Q: What does ML-DFT-HSE06 give for Y2VO8As (I-4m2)?
A: The estimated energy gap is 4.96 eV.